Estimated by a model fitted to DFT

anatase TiO2 in I41/amd, Li on the Ti site paired with interstitial Cl
functional: surrogate HSE06
remark: shallow levels aren't counted
location of ε(-2/-3) above the valence band edge: 3.12 eV

tetragonal GeO2, In on the Ge site paired with a N atom occupying an O site
functional: ML-HSE06
neutral complex dissociation energy: 0.36 eV

monoclinic ZrO2 in P21/c, Ca-on-Zr substitution and substitutional Na on the Zr site on neighbouring sites
functional: ML-predicted HSE06
charge-neutral pair binding energy: 1.56 eV

monoclinic HfO2, nearest-neighbour configuration of N on the O sublattice and an empty Hf lattice site
functional: surrogate HSE06
remark: shallow levels aren't counted
energy of the +1/-2 transition above the valence band top: 2.68 eV

zinc-blende InP in F-43m, C on In's site next to O on P's site
functional: ML-estimated HSE06
binding energy (attraction positive) for C_In(+1) + O_P(+1) → C_In–O_P(+2): 0.81 eV

zinc-blende SiGe in F-43m, zinc atom occupying a silicon site paired with interstitial fluorine, an ordered alloy
functional: estimated HSE06
remark: shallow levels aren't counted
ε(-1/-3) above the valence band maximum: 1.09 eV

wurtzite GaN, complex of substitutional Al on the Ga site and K on the Ga sublattice at nearest-neighbour separation
functional: ML-predicted HSE06
remark: shallow levels aren't counted
transition level above valence band (-1/-2): 1.39 eV

diamond cubic Si, Pd_Si-V_Si complex
functional: ML-HSE06
remark: shallow levels aren't counted
charge transition level (-1/-2) below the conduction band minimum: 0.32 eV